Learned estimates of DFT results for known or invented materials:

- K4SiO4 (Cmcm): ML-r2SCAN mean electron effective mass 0.50 m_e